Approximate values from a learned model for known or invented materials (not first-principles results):

ML-r2SCAN predicts that Sc6AlCu5 (space group Cmmm) has an interband part of Im ε(ω) at a photon energy of 1.5 eV of 11.
ML-r2SCAN+rVV10 predicts that Cs2RbYb3S6 (space group R-3m) has a C44 of 22 GPa.
ML-r2SCAN+rVV10 gives TlIn2PaBr6 (space group R3) an estimated direct band gap of 1.1 eV.
ML-r2SCAN+rVV10 predicts that Pm-3m YbPd(110) covered by P-3m1 PtTe2(0001) has a shortest interatomic distance across the interface of 2.8 angstrom.
ML-r2SCAN+rVV10 shifted to the HSE06 gap gives BaGa2Te4 (space group P4/nbm) an ordinary-ray index of refraction at a wavelength of 589 nm of 3.1.
ML-r2SCAN predicts that AuNb12Sn3 (space group Pmmm) has an optical absorption per unit volume of a small spherical particle in water between 700 and 1350 nm of 3.7 μm²/μm³.
ML-r2SCAN+rVV10 gives Ba3Sc3Ag3Te6SeS2 (space group P21/c) a Debye temperature ΘD based on the mean phonon frequency ⟨ω⟩ of 232 K.
ML-r2SCAN gives Ti3VIn12 (space group F-43m) a C12 of 48 GPa.